Learned estimates of DFT results for materials that may not exist

Calculations on Co$_4$Ra$_{12}$O$_{19}$ (001) (No. 12) with ML-r2SCAN meta-GGA yield a specific surface energy of 0.5 J/m².
With ML-r2SCAN meta-GGA, we obtain for La$_3$O$_4$Br (No. 63) a bulk modulus of 72 GPa.
With an ML model of a learned potential, we obtain for melt-quenched amorphous Si$_{28}$Sr$_{12}$O$_{43.8}$N$_{16.2}$ a mass density of 3.2 g/cc.
Calculations on the Nb$_2$CS$_2$/PbI$_2$ monolayer junction with ML-r2SCAN+rVV10 yield an unrelaxed W$_{sep}$ of 0.2 J/m².
Calculations on SnMgAsP (No. 9) with ML-r2SCANh yield an optical permittivity ε$_{opt}$ of 8.
With ML-HSE06 with spin–orbit coupling, we obtain for the In$_{0.5}$Ga$_{0.5}$As–Cd$_{0.375}$Mg$_{0.625}$S$_{0.75}$Se$_{0.125}$Te$_{0.125}$ heterointerface, (110) orientation, at the in-plane lattice constant of InP (remark: this method failed a lab check) a valence band offset of In$_{0.5}$Ga$_{0.5}$As with respect to Cd$_{0.375}$Mg$_{0.625}$S$_{0.75}$Se$_{0.125}$Te$_{0.125}$ of 1.3 eV.
With ML-HSE06 hybrid DFT, we obtain for the point defect v$_{S}$ in C$_9$H$_{16}$N$_2$O$_7$S (No. 4) (remark: further charges may be stable) a (+1/0) defect level above the top of the valence band of 1.2 eV.
Calculations on In$_3$Ge$_2$ (10$\bar{2}$) (No. 11) with ML-vdW-DF3-opt2 yield a specific surface energy of 0.5 J/m².
Calculations on Cu$_2$Cs$_2$TeO$_4$ (No. 72) with ML-HSE06 hybrid DFT yield an estimated energy gap of 2.7 eV.
With ML-r2SCAN+rVV10, we obtain for amorphous W34Sn15Te35Se16 (remark: a learned potential made the glass) a Young's modulus of 43 GPa.
With ML-r2SCAN meta-GGA, we obtain for Cd$_2$TiZrCa$_2$O$_8$ (No. 4) a shear modulus G of 64 GPa.
With ML-DFT-LDA, we obtain for SnGaSbO$_6$ (No. 102) an estimated energy gap of 1.3 eV.
With ML-r2SCAN meta-GGA, we obtain for a stack with a mixed oxide of vanadium (75%) and tin (25%) between amorphous SiO$_2$ and amorphous HfO$_2$ (remark: a learned potential made the glass; this method failed a lab check; the HfO2 is largely crystalline) a threshold voltage shift of -0.18 V.
Calculations on AgIn2Si (F-43m) with ML-r2SCAN+rVV10 yield a ΔE$_f$ of 0.2 eV atom⁻¹.
Calculations on Th$_4$ZrN$_6$ (001) (No. 63) with ML-DFT (PBEsol) yield a work function φ of 2.7 eV.
Calculations on InSi$_3$N$_5$ (No. 19) with ML-r2SCAN meta-GGA yield a hole mass of 4 m₀.
With ML-HSE06 hybrid DFT, we obtain for melt-quenched amorphous GeSiAsTe (atomic ratio Ge:Si:As:Te = 5:6:6:83) (remark: a learned potential made the glass) an estimated band gap excluding tail states of 1.3 eV.
Calculations on the point defect H$_{i}$ in MgSe (magnesium selenide) (No. 186) (defect formation energy minimized over growth conditions) with ML-r2SCAN+rVV10 with HSE06 band edges (remark: further charges may be stable) yield an E$_{form}$ (E$_F$ at midgap) of 2.1 eV.
With ML-HSE06 hybrid DFT, we obtain for the point defect Si$_{S}$ in Ca$_2$SiS$_4$ (calcium thiosilicate) (No. 62) (remark: further charges may be stable) a (+1/0) defect level above the top of the valence band of 1.9 eV.
With ML-r2SCAN meta-GGA, we obtain for the point defect v$_{Ag}^{0}$ in TaAg$_3$Se$_4$ (No. 215) (silver chemical potential at its upper limit) an E$_{form}$ of 0.8 eV.
With ML-r2SCAN+rVV10 with HSE06 band edges, we obtain for Pnma GdAlO3(001) on P63/mmc BN(0001) (remark: 4f levels left out) a valence band offset of GdAlO$_3$ with respect to BN of -0.8 eV.
With ML-HSE06 with spin–orbit coupling, we obtain for the Al$_{0.125}$Ga$_{0.875}$As$_{0.625}$Sb$_{0.375}$–In$_{0.4375}$Al$_{0.4375}$Ga$_{0.125}$As heterointerface, (001) orientation, at the in-plane lattice constant of In$_{0.5625}$Ga$_{0.4375}$As$_{0.8125}$Sb$_{0.1875}$ (remark: this method failed a lab check) a valence band offset of Al$_{0.125}$Ga$_{0.875}$As$_{0.625}$Sb$_{0.375}$ with respect to In$_{0.4375}$Al$_{0.4375}$Ga$_{0.125}$As of 0.5 eV.
With ML-r2SCAN+rVV10, we obtain for La$_6$PSe$_5$ (No. 12) a shear modulus G of 39 GPa.
With ML-r2SCAN meta-GGA, we obtain for In3Ta on amorphous HfO2 with 7 O/nm² between them (remark: a learned potential made the glass) a rigid work of separation of 2.6 J/m².
With ML-HSEsol, we obtain for Al$_5$Ba$_4$SiAsO$_{12}$ (No. 82) a static dielectric constant of 11.
With ML-r2SCAN with HSE06's shift, we obtain for melt-quenched amorphous Hf$_{29.5}$Si$_{2.7}$Al$_{1.3}$O$_{66.4}$ (remark: a learned potential made the glass; this method failed a lab check) an estimated E$_g$ (Tauc) of 5.6 eV.
Calculations on Sn$_6$Fe$_4$La (2$\bar{1}$$\bar{1}$1) (No. 162) with ML-r2SCAN meta-GGA yield a specific surface energy of 0.8 J/m².
Calculations on C$_9$H$_8$N$_2$S$_5$ (010) (No. 2) with ML-r2SCAN meta-GGA yield an IP of 4.9 eV.
With ML-r2SCAN+rVV10, we obtain for FeTaSi (001) (No. 88) a specific surface energy of 3.0 J/m².
With ML-r2SCAN+rVV10, we obtain for I4/mmm SrGa4(112) on Cmcm TlI(111) (remark: this method failed a lab check) a work per unit area to separate the interface into two free surfaces of 0.6 J/m².
Calculations on a VN(100)/Ba$_2$NF(10$\bar{1}$4) Schottky contact with ML-r2SCAN+rVV10 with HSE06 band edges (remark: this method failed a lab check) yield an n-type SBH of 0.3 eV.
With ML-r2SCAN meta-GGA, we obtain for YMnSiO5 (P-1) an average electron effective mass of 3 m₀.